These calculated values have been blurred a little, so none is exact

Calculations on the N_O substitutional defect adjacent to In on the Hf sublattice in monoclinic HfO2 with approximate HSE06 yield a transition level below conduction band (+1/-2) of 3.6 eV.
With approximate HSE06, we obtain for a complex of an Al_C substitution and a N_C substitution in diamond a transition level above valence band (+1/0) of -0.3 eV.